Approximate values from a learned model for real and hypothetical materials

a-Zr0.61Nb0.28La0.11O2.08 | ML-r²SCAN+rVV10 (remark: a learned potential made the glass) | material density: 5.4 g/cm^3